Properties predicted by machine learning for known or invented materials (not calculations).

crystal  symmetry  system  theory  remark  (0/-1) CTL above the VBM [eV]
zinc silver rhodium sulfide ZnAgRh3S6  C2/m  H at an interstitial site  ML-DD-RSH-CAM  further charges may be stable  1.21
MoSeS  P-3m1  N on S's site  ML-r²SCAN+rVV10 with HSE06 band edges  further charges may be stable  0.22
zinc gold fluoride ZnAu2F8  P21/c  F-site S  ML-HSE06  further charges may be stable  3.37
Li2ScHfN3  P21/m  V on Li's site  ML-r²SCAN+rVV10 with HSE06 band edges  further charges may be stable  2.11
platinum lead sulfide PtPbS4  C2/m  Pb-site Al  ML-HSE06  further charges may be stable  0.31
Zn2Ge2SbP3  C2  Sb vacancy  ML-DD-RSH-CAM  further charges may be stable  0.44
neodymium bismuth oxide Nd3BiO6  Cmc21  O vacancy  ML-DD-RSH-CAM  further charges may be stable; 4f levels left out  3.59
zinc tungsten oxide Zn2WO4  C2/c  O-site B  ML-r²SCAN with HSE06 band edges  further charges may be stable  0.51
SrZnB2O5  P21/c  O-site Ni  ML-DD-RSH-CAM  further charges may be stable  6.23
CsRbAlInTe4  I4/mcm  Cs-site K  ML-r²SCAN+rVV10 with HSE06 band edges  further charges may be stable  2.39
LiAlBi6Te4S7  I212121  Li vacancy  ML-r²SCAN+rVV10 with HSE06 band edges  further charges may be stable  0.01
Mg15BAsS15  R3m  S vacancy  ML-r²SCAN+rVV10 with HSE06 band edges  further charges may be stable  2.85
orthorhombic Ca2Ge  -  Ca vacancy  ML-r²SCAN with HSE06 band edges  further charges may be stable  0.00
Ga2Se3  Cc  Se on Ga's site  ML-DD-RSH-CAM  further charges may be stable  0.81
holmium tungsten oxide Ho2WO6  Pmn21  W vacancy  ML-r²SCAN with HSE06 band edges  further charges may be stable; 4f levels left out  1.85
tantalum platinum selenide Ta2Pt3Se8  Pbam  Se-site Sb  ML-r²SCAN with HSE06 band edges  further charges may be stable  0.52
tin sulfide SnS  Pnma  S-site P  ML-r²SCAN+rVV10 with HSE06 band edges  further charges may be stable  0.03
bismuth telluride Bi2Te3  C2/m  Te-site C  ML-r²SCAN with HSE06 band edges  further charges may be stable  0.28
Tm3As5O12  Pmna  Be on As's site  ML-r²SCAN with HSE06 band edges  further charges may be stable; 4f levels left out  0.99
magnesium tungsten nitride Mg3WN4  Pmn21  Mg-site Li  ML-HSE06  further charges may be stable  0.61
magnesium tin oxide MgSn2O3  Pnma  Mg-site Nb  ML-r²SCAN with HSE06 band edges  further charges may be stable  1.57
barium strontium aluminum phosphide BaSr2AlP3  Cmce  Al-site Cr  ML-HSE06  further charges may be stable  0.90
C17H13NO5  P-1  S on O's site  ML-HSE06  further charges may be stable  2.97
Y2Ag2O2TeSe  P4mm  Ag vacancy  ML-HSE06  further charges may be stable  0.00
Sc2Ge2O7  C2/m  Ge-site Al  ML-HSE06  further charges may be stable  1.22
thallium magnesium chloride Tl4Mg3Cl10  I4/mmm  Tl vacancy  ML-DD-RSH-CAM  further charges may be stable  1.18
copper gold aluminum telluride CuAuAl2Te4  I-4  Cu-site In  ML-r²SCAN with HSE06 band edges  further charges may be stable  1.60
Cu2MoO4  Fddd  Ti on O's site  ML-r²SCAN with HSE06 band edges  further charges may be stable  1.45
barium yttrium copper telluride BaYCuTe3  Cmcm  Te-site F  ML-r²SCAN+rVV10 with HSE06 band edges  further charges may be stable  1.30
sodium hafnium molybdenum oxide Na2HfMoO6  R3  Mo-site Nb  ML-r²SCAN with HSE06 band edges  further charges may be stable  1.20
ZnPb2O5  Cmcm  Pb vacancy  ML-r²SCAN with HSE06 band edges  further charges may be stable  1.14
SiO2  P3221  Si-site Al  ML-HSE06  further charges may be stable  1.33